Rough figures, taken from calculations and perturbed at random.

According to approximate DFT (r2SCAN), the change in the band discontinuities ΔE_v and ΔE_c (In₀.₂₅Ga₀.₇₅As minus GaAs) for a substitutional B impurity (Ga or In site) at the In₀.₂₅Ga₀.₇₅As/GaAs(001) interface (1.56×10¹⁴/cm²) equals 0.0 eV.
The solute energy within In₀.₅Ga₀.₅P referenced to that within GaAs for a substitutional B impurity (Ga or In site) at the In₀.₅Ga₀.₅P/GaAs(001) interface (1.56×10¹⁴/cm²), according to approximate DFT (r2SCAN), is about 0.03 eV.
Method: approximate r²SCAN (VASP, relaxed); property: segregation energy relative to the bulk; structure: As for Si in plane 4 (site 1, with 4 Si as neighbours) at a contact of amorphous Ti0.50Si0.50 on Si, wide sample 2; value: about -0.36 eV.
What does approximate DFT (r2SCAN) give for the solute energy within In₀.₅Ga₀.₅As referenced to that within InP of Ge in place of Ga or In at the interface of In0.5Ga0.5As on InP(001) (1.43×10¹⁴ per cm²)? -0.3 eV.
Approximate r²SCAN+rVV10 predicts the work of adhesion W_adh for rigid separation for the single-layer PdSe₂/V(110) interface (remark: the sheet didn't stay whole) to be 5.0 J/m².
With approximate PBE0, the transition level ε(4-/2-) measured from the VBM for C_Si in β-silicon nitride (remark: C_Si(-4) can rearrange into a lower defect; some electrons of C_Si(-4) may be the host's own; C_Si(-4) may not be converged) is about 5.80 eV.
What does approximate hybrid DFT (HSE06) give for the E_bind (neutral pair from neutral constituents, energy cost of separating the pair) of the Si_Hf-Oᵢ complex in polar orthorhombic hafnium oxide (Pca2₁, #29)? about 1.13 eV.
The approximate r²SCAN+rVV10 functional places the separation work for Cu(111) deposited on TiAl-terminated Ti₃AlN(001) (remark: this method failed its lab check) at about 3.3 J/m².
The approximate DFT (r2SCAN) data give the E_rel (substitutional, Si atomic layer 3, main interface site = 0) for Zn substituting for Ge or Si at the Ge/Si(111) heterointerface (1.95×10¹⁴/cm²) as about 0.75 eV.
The approximate r²SCAN+rVV10 with HSE06 band edges prediction for the electron barrier height of the TiSi₂(010) [Fddd]/tetragonal ThOTe(001) interface (remark: this method failed a lab check: a barrier's change between two metals on one substrate) is 0.0 eV.
For the migration barrier along [1 0 1] for Mo migration by the interstitial mechanism in HfO2 (P21/c, monoclinic, charge +2, unpaired electrons: 2), the approximate DFT (r2SCAN) value is 2.66 eV.
When chalcopyrite AgAlTe₂(101) covered by tetragonal HfO₂(101) is treated with approximate r²SCAN+rVV10 with HSE06 band edges, the band offset CBM(HfO₂) − CBM(AgAlTe₂) is about 1.80 eV.
With approximate DFT (r2SCAN), the interfacial segregation energy (Si bulk reference) for an interfacial Al_Ge or Al_Si defect in the Si₀.₅Ge₀.₅/Si(111) heterostructure (0.65×10¹⁴/cm²) (remark: the alloy is an ordered stand-in) is about -0.22 eV.
Approximate r²SCAN+rVV10 with HSE06 band edges | monoclinic Zn₃Mo₂O₉(101) covered by rhombohedral Al₂O₃(011̄2) | band offset VBM(Al₂O₃) − VBM(Zn₃Mo₂O₉) | about -0.68 eV
